Machine-learning estimates, not calculations

Task: estimate the estimated HSE06 result for Si on O's site next to Ta on Hf's site in o-HfO2 (space group Pca21).
Answer: binding energy (positive if they attract) (Si_O(-2) + Ta_Hf(-5) → Si_O–Ta_Hf(-7)) -0.29 eV

Q: What does ML-predicted HSE06 give for a Hf_Sc substitution paired with In substituting for Sc in bixbyite Sc2O3?
A: The binding energy associated with Hf_Sc(+1) + In_Sc(0) → Hf_Sc–In_Sc(+1) is 0.05 eV.

Q: What does estimated HSE06 give for a complex of the Co_i defect and one Ta atom in place of a host Zr atom at nearest-neighbour separation in monoclinic ZrO2?
A: The binding energy of the complex formed via Ta_Zr(+1) + Co_i(0) → Ta_Zr–Co_i(+1) is 0.14 eV.

Task: estimate the estimated HSE06 result for Li on Hf's site next to a vacancy of Hf in HfZrO4 (space group Pc) (an ordered alloy).
Answer: binding energy (positive if they attract) (Li_Hf(-3) + v_Hf(0) → Li_Hf–v_Hf(-3)) 1.1 eV

Q: What does surrogate HSE06 give for Ga on In's site next to Re on In's site in zinc-blende InP?
A: The binding energy (positive if they attract) (between neutral defects) is -0.02 eV.

Task: estimate the estimated HSE06 result for barium substituting for aluminum paired with a gallium atom occupying an aluminum site in α-Al2O3.
Answer: binding energy for Ba_Al(+1) + Ga_Al(0) → Ba_Al–Ga_Al(+1) 0.28 eV

Task: estimate the estimated HSE06 result for a complex of Be on the W site and P on the Se site in 2H-WSe2 (space group P63/mmc).
Answer: association energy for Be_W(0) + P_Se(-1) → Be_W–P_Se(-1) 0.58 eV

Task: estimate the ML-estimated HSE06 result for a complex of B in place of one La atom and a P_O substitution in hexagonal La2O3.
Answer: energy lowering upon pairing, B_La(0) + P_O(-1) → B_La–P_O(-1) 1.64 eV

Task: estimate the estimated HSE06 result for Zn substituting for Ge beside Be in place of one Si atom in zinc-blende SiGe (space group F-43m) (an ordered alloy).
Answer: binding energy of the neutral pair -0.45 eV

Q: What does ML-predicted HSE06 give for Na on Si's site next to interstitial C in silicon?
A: The neutral-state association energy is 1.79 eV.

Task: estimate the ML-predicted HSE06 result for a complex of a potassium atom occupying a tin site and niobium on the tin site in romarchite (SnO).
Answer: binding energy (positive if they attract) (K_Sn(-1) + Nb_Sn(+1) → K_Sn–Nb_Sn(0)) 0.29 eV

Task: estimate the ML-HSE06 result for interstitial Cu and La occupying one In site side by side in c-In2O3.
Answer: binding energy (positive if they attract) (La_In(0) + Cu_i(+2) → La_In–Cu_i(+2)) 0.18 eV

Task: estimate the estimated hybrid DFT (HSE06) result for an interstitial vanadium atom complexed with Te at the As position in zinc blende AlAs.
Answer: binding energy (positive if they attract) (between neutral defects) 0.35 eV

Q: What does ML-HSE06 give for Ba substituting for Ga paired with S replacing an O atom in monoclinic Ga2O3?
A: The binding energy (positive if they attract) (Ba_Ga(0) + S_O(+4) → Ba_Ga–S_O(+4)) is 2.21 eV.

Task: estimate the ML-estimated HSE06 result for the Mg_Ge-Sb_Ge pair in rutile GeO2 (space group P42/mnm).
Answer: stabilization energy of the pair in Mg_Ge(-1) + Sb_Ge(+1) → Mg_Ge–Sb_Ge(0) 0.63 eV

Q: What does ML-predicted HSE06 give for Mo on the B sublattice with the Cl-on-N substitution as its nearest neighbour in bulk hexagonal BN?
A: The binding energy evaluated at mid-gap is 1.85 eV.

Q: What does ML-estimated HSE06 give for Cd on the Zn site paired with substitutional F on the S sublattice in zinc-blende ZnS?
A: The fixed-charge binding energy for Cd_Zn(0) + F_S(-1) → Cd_Zn–F_S(-1) is 0.68 eV.

Q: What does estimated HSE06 give for the nearest-neighbour configuration of Li at a site normally held by Al and As on the N sublattice in wurtzite AlN?
A: The pair binding energy (As_N(0) + Li_Al(-1) → As_N–Li_Al(-1)) is 1.8 eV.

Q: What does ML-predicted HSE06 give for B on Ge's site next to Sb on Ge's site in germanium?
A: The binding energy (positive if they attract) (between neutral defects) is 1.09 eV.

Task: estimate the ML-predicted HSE06 result for one Cl atom in place of a host C atom next to the S_C substitutional defect in 4H-SiC.
Answer: binding energy (positive if they attract) (Cl_C(+3) + S_C(+2) → Cl_C–S_C(+5)) -2.42 eV

Q: What does surrogate HSE06 give for the nearest-neighbour pair of Na substituting for Cd and the P_Cd substitutional defect in zinc-blende CdTe?
A: The Fermi-level-dependent binding energy at mid-gap is 0.53 eV.

Q: What does surrogate HSE06 give for silicon substituting for carbon next to substitutional tin on the carbon sublattice in C (space group Fd-3m)?
A: The binding energy (positive if they attract) (between neutral defects) is -3.18 eV.

Task: estimate the ML-predicted HSE06 result for a complex of a vacant Si site and interstitial H in α-quartz SiO2.
Answer: binding energy when E_F lies at mid-gap 3.93 eV

Q: What does ML-predicted HSE06 give for the Mo-on-Ga substitution immediately neighbouring Be occupying one Ga site in CuAu-I ordered InGaAs2 (an ordered alloy)?
A: The binding energy of the 0 complex is 0.26 eV.